Q: What does ML-r²SCAN give for Y₂CuHfO₆ (Ibca)?
A: The static permittivity is 16.7.

Q: What does ML-r2SCAN and r2SCAN+rVV10 give for Cs4VSe4 (P-3m1)?
A: The static permittivity is 7.3.

Q: What does ML-r2SCAN and r2SCAN+rVV10 give for Zn₃Al₆SiP₄Se₈ (I4̄2m)?
A: The static permittivity is 9.0.

Task: estimate the ML-r2SCAN and HSE06 result for Ge₂MnS₄ (Fd3̄m).
Answer: static permittivity 25.0